Estimated by a model fitted to DFT

ML-r²SCAN+rVV10 gives CuRhO2(01-12) grown on CaMg2As2(0001) a work of separation (WoS) of 1.5 J m⁻². ML-r²SCAN+rVV10 predicts that GdNbO4(22-1) grown on Er2O2Se(0001) has a work of separation (WoS) of 1.6 J m⁻². ML-r²SCAN+rVV10 gives P-3m1 La2O2S(0001) on P4/nmm LiOH(001) a work of separation (WoS) of 0.7 J m⁻². ML-r²SCAN+rVV10 predicts that PaIr3(110) grown on Cu(110) has a work of separation (WoS) of 3.8 J m⁻². ML-r²SCAN+rVV10 predicts that BaAg5(0001) grown on Ti3Ge(101) has a work of separation (WoS) of 2.2 J m⁻². ML-r²SCAN+rVV10 predicts that F-43m InSb(110) on P21/m HfSe3(001) has a work of separation (WoS) of 0.2 J m⁻². ML-r²SCAN+rVV10 predicts that Cr(100) grown on TaB2(10-11) has a work of separation (WoS) of 3.5 J m⁻². ML-r²SCAN+rVV10 predicts that Ir2Si(001) grown on YF3(010) (remark: this method failed a lab check: work of separation) has a work of separation (WoS) of 0.4 J m⁻².